Neither calculated nor measured, every value below is a machine-learned model's estimate of what the named method would find. Some random noise has been added.

The short answer is that the surrogate r2SCAN work of separation (relaxed separated slabs minus the joined interface, per unit area, with the impurity on its preferred side) for TiN(001) on fluorite-type NiSi2(110) with 2.4 atoms/nm² of P trapped beneath the film (remark: not checked against measurements) is 0.4 J/m2.
According to surrogate r2SCAN, the relaxed separation energy per unit area for an interface holding C at 2.00 monolayer coverage between Ca(001) and WC-ended ζ-Fe2N-type W2C(110) (remark: not checked against measurements) equals 1.81 J/m².
For Bi(0001)/Ti-ended TiB2(0001) (aluminium diboride structure) with C at a coverage of 2.14 ML between film and substrate (remark: this method has passed no lab check, and failed one on pairs that react), the film-substrate work of separation (including relaxation, with the impurity remaining on the surface where it is more stable) at the surrogate r2SCAN+rVV10 level of theory is about 0.7 J/m2.
At the surrogate r2SCAN+rVV10 level, the relaxed work of adhesion for Mo(110) on V-ended A15-type V3Si(001) with O at 0.83 monolayer coverage between them (remark: this method has passed no lab check, and failed one on pairs that react) is about 2.5 J/m².
In this work, the work of separation (relaxed separated slabs minus the joined interface, per unit area, with the impurity on its preferred side) for an interface holding an amount of H equivalent to 2/3 ML between Co(0001) and La2SiO5(100) (X1 oxyorthosilicate structure) (remark: not checked against measurements) at the surrogate r2SCAN level is about 0.54 J/m².
